Approximate values from a learned model for materials that may not exist (not first-principles results)

When orthorhombic Na6Ti3Al3Cr3Te2S12 (Cmcm) is calculated with ML-r²SCAN, the minimum plasma frequency is 0.0 eV. When Rh2OIn4 (I4/mmm) is calculated with ML-r²SCAN, the minimum plasma frequency is 4.1 eV. When hexagonal Hf3IrCu2Mn3 (P-62m) is calculated with ML-r²SCAN, the minimum plasma frequency is 1.8 eV. When tetragonal NbZn8Pd7Au8 (I4/mmm) is calculated with ML-r²SCAN, the minimum plasma frequency is 3.9 eV. When monoclinic RhPd4 (C2/m) is calculated with ML-r2SCAN+rVV10, the minimum plasma frequency is 5.2 eV. We ran ML-r²SCAN on tetragonal La2MgAg4Si3 (P-4m2) and found that its minimum plasma frequency is 3.1 eV. We ran ML-r²SCAN on tetragonal Sc2WMg5Sn2 (P4/mbm) and found that its minimum plasma frequency is 1.8 eV. We ran ML-r²SCAN on monoclinic Ni2V4C3As3 (C2/c) and found that its minimum plasma frequency is 2.2 eV. When MgFeAl4 (Pmma) is calculated with ML-r²SCAN, the minimum plasma frequency is 2.6 eV. We ran ML-r²SCAN on orthorhombic LaMg4Ir (Pmma) and found that its minimum plasma frequency is 2.6 eV. We ran ML-r²SCAN on Ta5Si2P (I4/mcm) and found that its minimum plasma frequency is 4.8 eV. When rhombohedral Sc8OC4S3 (R-3m) is calculated with ML-r²SCAN, the minimum plasma frequency is 0.8 eV. We ran ML-r²SCAN on rhombohedral Sc3ZrMn8 (R3) and found that its minimum plasma frequency is 1.3 eV. When monoclinic CoGaGe13Si17 (Pm) is calculated with ML-r²SCAN, the minimum plasma frequency is 0.4 eV. We ran ML-r²SCAN on ScVFe2 (P4/mmm) and found that its minimum plasma frequency is 4.3 eV. We ran ML-r²SCAN on tetragonal Ba2Ca2AlCrO8 (I4/mmm) and found that its minimum plasma frequency is 0.3 eV. We ran ML-r²SCAN on rhombohedral Bi8Sb4Pt3N3 (R3m) and found that its minimum plasma frequency is 1.6 eV. When Mg3RuIr2Ge3 (P-62m) is calculated with ML-r²SCAN, the minimum plasma frequency is 3.1 eV. We ran ML-r²SCAN on orthorhombic NiPtCu (Imm2) and found that its minimum plasma frequency is 5.0 eV. When tetragonal Na3Ca8CuPtAu3N4 (P4/mmm) is calculated with ML-r²SCAN, the minimum plasma frequency is 1.4 eV. When tetragonal Sr15Hf2CoRh4 (P-4m2) is calculated with ML-r²SCAN, the minimum plasma frequency is 1.2 eV. We ran ML-r2SCAN+U on monoclinic Ba2La2Co4O11 (P2/m) and found that its minimum plasma frequency is 0.4 eV. When rhombohedral Zn2Cr17 (R-3m) is calculated with ML-r²SCAN, the minimum plasma frequency is 1.0 eV. We ran ML-r²SCAN on Cr2ZrPtC (P4mm) and found that its minimum plasma frequency is 1.8 eV.